Estimates, from a fitted model

We study O0.1TePb0.9, whose ML-estimated band gap energy is 0.44 electron volts.
We study Er2S2.9Se0.1O12, whose ML-estimated band gap energy is 6.12 electron volts.
We study SnZr0.9Ge0.1Se3, whose ML-estimated band gap energy is 1.02 electron volts.
We study Sr5N4, whose ML-estimated band gap energy is 0.56 electron volts.